# Values estimated by a neural network for real and hypothetical materials (not calculations)

ML-r²SCAN+rVV10 run on C₂₈H₃₄CuN₄O₆ in P1̄ finished: first-order pressure coefficient of the electronic gap = -11 meV/GPa
ML-r²SCAN+U run on Li₂HoMn₄Al₃O₁₄ in P4bm (remark: 4f levels left out) finished: first-order pressure coefficient of the electronic gap = -3 meV/GPa
ML-r²SCAN+rVV10 run on HgZn2SeS2 in Cmc21 finished: first-order pressure coefficient of the electronic gap = 44 meV/GPa
ML-r2SCAN meta-GGA run on La4MgSi3O13 in P63 finished: first-order pressure coefficient of the electronic gap = 34 meV/GPa
ML-r2SCAN meta-GGA run on La₃PS₃ in R3c finished: first-order pressure coefficient of the electronic gap = -21 meV/GPa
ML-r2SCAN meta-GGA run on Zn2Pt3O8 in P63mc finished: first-order pressure coefficient of the electronic gap = 10 meV/GPa
ML-r2SCAN meta-GGA run on Ca₃PrRhO₆ in R3̄c (remark: 4f levels left out) finished: first-order pressure coefficient of the electronic gap = 11 meV/GPa
ML-r2SCAN meta-GGA run on potassium hexafluorotechnetate(IV) in P3̄m1 finished: first-order pressure coefficient of the electronic gap = -12 meV/GPa